orthorhombic Ca2HfO4 (space group Pbam, no. 55), Ca(Hf), in the growth that favours it most by ML-r²SCAN with HSE06 band edges (remark: further charges may be stable) => formation energy for EF in the middle of the band gap 0.01 eV
MgHfPtZn (space group F-43m), O on Hf's site, in the growth that favours it most by ML-r²SCAN with HSE06 band edges (remark: further charges may be stable) => formation energy for EF in the middle of the band gap 3.62 eV
orthorhombic CaLaAgSe2S (space group Cmcm, no. 63), S(i), in the growth that favours it most by ML-r²SCAN with HSE06 band edges (remark: further charges may be stable) => formation energy for EF in the middle of the band gap 1.48 eV
orthorhombic Pb5ZrGe4O15 (space group Cmm2, no. 35), F(O), in the growth that favours it most by ML-r²SCAN with HSE06 band edges (remark: further charges may be stable) => formation energy for EF in the middle of the band gap -0.03 eV
monoclinic Yb4N3Cl3O (space group P21, no. 4), Au(O), in the growth that favours it most by ML-r²SCAN with HSE06 band edges (remark: further charges may be stable) => formation energy for EF in the middle of the band gap 2.77 eV
orthorhombic K2CuAsS4 (space group Fddd, no. 70), V(S), in the growth that favours it most by ML-r²SCAN+rVV10 with HSE06 band edges (remark: further charges may be stable) => formation energy for EF in the middle of the band gap 0.69 eV
monoclinic Na2Ga2TeSe3 (space group C2, no. 5), Na(i) by an ML model of the study of a defect (r²SCAN, against HSE06's band edges) (remark: further charges may be stable) => defect formation energy for a midgap Fermi level, minimized over the allowed atomic chemical potentials 0.58 eV
ordered In0.25Ga0.75P (space group P-43m, cubic), indium-site erbium, in the growth regime where the defect forms most readily by ML-r²SCAN with HSE06 band edges (remark: further charges may be stable) => formation energy for EF in the middle of the band gap 2.15 eV
Na3Cr3TiS8 (space group R-3m), Na vacancy, in the growth that favours it most by ML-r²SCAN with HSE06 band edges (remark: further charges may be stable) => formation energy for EF in the middle of the band gap 0.33 eV
monoclinic In6S7 (space group P21/m, no. 11), H(i), in the growth that favours it most by ML-r²SCAN with HSE06 band edges (remark: further charges may be stable) => formation energy for EF in the middle of the band gap 1.29 eV
DyCuW2O8 (space group P-1), Sb on W's site by an ML model of the study of a defect (r²SCAN, against HSE06's band edges, with one trapped carrier's self-interaction removed) (remark: further charges may be stable) => defect formation energy for a midgap Fermi level, minimized over the allowed atomic chemical potentials 0.44 eV
tetragonal Li2BeSnS4 (space group I-4, no. 82), P(S), in the growth that favours it most by ML-r²SCAN with HSE06 band edges (remark: further charges may be stable) => formation energy for EF in the middle of the band gap 2.01 eV
triclinic Pb3ZrO5 (space group P-1, no. 2), V(O), in the growth that favours it most by ML-r²SCAN with HSE06 band edges (remark: further charges may be stable) => formation energy for EF in the middle of the band gap 0.74 eV
HfSe2 (space group P-3m1), interstitial H, in the growth that favours it most by ML-r²SCAN+rVV10 with HSE06 band edges (remark: further charges may be stable) => formation energy for EF in the middle of the band gap 1.41 eV
rhombohedral SrY2ZrO6 (space group R3, no. 146), Sr(Y), in the growth that favours it most by ML-r²SCAN with HSE06 band edges (remark: further charges may be stable) => formation energy for EF in the middle of the band gap -0.26 eV
cubic ordered Mg0.25Zn0.75S (space group P-43m, no. 215), In(Zn), in the growth that favours it most by ML-r²SCAN with HSE06 band edges (remark: further charges may be stable) => formation energy for EF in the middle of the band gap -0.08 eV